Values estimated by a neural network for possibly hypothetical materials (not simulated directly).

La8CoIrPt2 intermetallic (No. 10), (111) surface
functional: ML-r²SCAN
work function: 2.75 eV